Properties predicted by machine learning:

Crystal; Symmetry; System; Functional; Result
Pd3Cu2O8; C2/m; -; ML-DD-RSH-CAM with spin-orbit coupling; estimated bandgap 2.58 eV
copper divanadate (Cu2V2O7); P2_1/c; copper–vanadium anti-site defect pair, charge: 0; ML-r2SCAN+U; energy required to interchange two atoms on nearby lattice sites 2.54 eV
Cu2CeSrO4; P2/m; -; ML-r2SCAN+U; B0 99 GPa
Li3PoF(110) slab; Pm-3m; from the bulk band edges; ML-hybrid DFT (HSE06); ionization potential 4.07 eV